Approximate values: calculated results with some random noise added.

This section concerns In0.125Ga0.875Sb/Al0.875Ga0.125Sb on GaSb(001), whose valence band offset E_v(In0.125Ga0.875Sb) − E_v(Al0.875Ga0.125Sb) in approximate HSE06 + spin-orbit coupling is 0.46 eV.
This section concerns In0.125Ga0.875P/AlAs0.125P0.875 on GaP(001), whose valence band offset E_v(In0.125Ga0.875P) − E_v(AlAs0.125P0.875) in approximate HSE06 + spin-orbit coupling is 0.48 eV.
What does approximate HSE06 + spin-orbit coupling give for the valence band offset E_v(In0.5625Al0.4375Sb) − E_v(InAs0.3125Sb0.6875) of the junction between In0.5625Al0.4375Sb and InAs0.3125Sb0.6875 on a (001) InAs0.3125Sb0.6875 substrate (remark: a layer has next to no gap)? about -0.03 eV.
Estimated valence band offset E_v(In0.375Al0.625N) − E_v(Al0.5625Ga0.4375N) for In0.375Al0.625N/Al0.5625Ga0.4375N on GaN(0001) (remark: this method failed a lab check: barrier for holes) (approximate HSE06 + spin-orbit coupling): about 0.1 eV.
When In0.625Ga0.375As/AlAs0.375Sb0.625 on InP(001) is treated with approximate HSE06 + spin-orbit coupling, the valence band offset E_v(In0.625Ga0.375As) − E_v(AlAs0.375Sb0.625) is -0.13 eV.
For the junction between InAs0.125P0.875 and MgS0.625Te0.375 on a (110) InP substrate, approximate HSE06 + spin-orbit coupling gives the valence band offset E_v(InAs0.125P0.875) − E_v(MgS0.625Te0.375) as about 1.03 eV.
According to approximate HSE06 + spin-orbit coupling, the valence band offset E_v(In0.125Ga0.875Sb) − E_v(In0.125Al0.1875Ga0.6875Sb) for the junction between In0.125Ga0.875Sb and In0.125Al0.1875Ga0.6875Sb on a (001) GaSb substrate equals about 0.0 eV.
For the junction between NaTaO3 and BiAlO3 on a (001) BiAlO3 substrate, approximate dielectric-dependent hybrid + spin-orbit coupling gives the valence band offset E_v(NaTaO3) − E_v(BiAlO3) as -1.01 eV.
